Machine-learning estimates, not calculations

formula; system; functional; remark; transition level above valence band (-2/-3) [eV]
monoclinic HfO2; N on the O sublattice and a vacant Hf site on neighbouring sites; surrogate HSE06; shallow levels aren't counted; 3.12